Task: estimate the ML-r²SCAN result for amorphous Si87Ti7Mg6 oxynitride with 33% N (remark: a learned potential made the glass).
Answer: estimated gap with tail states 2.14 eV

Q: What does ML-r²SCAN+D3 give for amorphous Se27Sb15S58 (remark: a learned potential made the glass)?
A: The estimated Eg (without band tails) is 1.53 eV.

Q: What does ML-HSE06 give for Si0.42La0.32Sc0.17Ti0.09Ox glass (remark: a learned potential made the glass)?
A: The estimated gap with tail states is 5.03 eV.

Q: What does ML-HSE06 give for Si0.73Y0.16Ta0.11Ox glass (remark: a learned potential made the glass)?
A: The estimated gap with tail states is 5.45 eV.